According to ML-PBEsol+U, LuGa$_{3}$Bi$_{4}$O$_{12}$ (I$\bar{4}$2m, No. 121) has a square of the largest thickness-shear coupling factor k of 19 %.
At the ML-r²SCAN+U and HSE06 level, Bi2CuCrO6 (R3) shows a square of the largest thickness-shear coupling factor k of 27 %.
At the ML-r2SCAN level, ordered Sn$_{0.5}$Si$_{0.5}$C (I$\bar{4}$2d, No. 122) shows a square of the largest thickness-shear coupling factor k of 0 %.
At the ML-PBEsol+U level, VMo3Se8 (P-6m2) shows a square of the largest thickness-shear coupling factor k of 0 %.
According to ML-r²SCAN+rVV10 and r²SCAN, Ga$_{2}$AlSb$_{3}$ (I$\bar{4}$m2, No. 119) has a square of the largest thickness-shear coupling factor k of 1 %.
At the ML-r²SCAN+rVV10 and r²SCAN level, Cd$_{4}$Al$_{6}$Te$_{13}$ (I$\bar{4}$3m, No. 217) shows a square of the largest thickness-shear coupling factor k of 0 %.
At the ML-r2SCAN level, AgGeBO$_{4}$ (I$\bar{4}$, No. 82) shows a square of the largest thickness-shear coupling factor k of 2 %.
According to ML-r²SCAN+rVV10 and r²SCAN, In$_{2}$GaSb$_{3}$ (I$\bar{4}$m2, No. 119) has a square of the largest thickness-shear coupling factor k of 0 %.
At the ML-r2SCAN level, NaGeBO$_{4}$ (I$\bar{4}$, No. 82) shows a square of the largest thickness-shear coupling factor k of 8 %.
At the ML-r²SCAN+rVV10 and r²SCAN level, ordered CdTe$_{0.25}$Se$_{0.5}$S$_{0.25}$ (P$\bar{4}$m2, No. 115) shows a square of the largest thickness-shear coupling factor k of 2 %.
At the ML-r2SCAN level, TbBSe3 (Pna21) shows a square of the largest thickness-shear coupling factor k of 1 %.
At the ML-r2SCAN level, IrPSe (P2$_{1}$3, No. 198) shows a square of the largest thickness-shear coupling factor k of 0 %.